Surrogate-model predictions

compound; symmetry; case; theory; remark; result
diamond-cubic Ge; Fd-3m; B on Ge's site next to interstitial Ni; ML-HSE06 hybrid DFT; -; binding energy (B(Ge)^-1 + Ni(i)^0 → (B(Ge)-Ni(i))^-1, positive means attraction) 0.18 eV
AlN (aluminum nitride); -; defect pair of an arsenic dopant on a nitrogen site and a strontium dopant on an aluminum site; surrogate HSE06 hybrid DFT; shallow levels aren't counted; charge-state transition level (0/-1) under the CBM 3.27 eV